Values estimated by a neural network for materials that may not exist (not first-principles results)

[ML-r²SCAN] permanganate of potash (P21/c, No. 14): electron effective mass = 9.7 electron masses
[ML-r²SCAN] TaMoCo6 (Pmm2, No. 25), (101) surface: surface energy = 2.73 J/m²
[ML-HSE06] melt-quenched amorphous Si0.73La0.27O1.4N0.31 (remark: a learned potential made the glass): predicted gap with tail states = 4.70 eV
[ML-r2SCAN+rVV10] pyrochlore In2Ru2O7, (110) surface: work function = 5.11 eV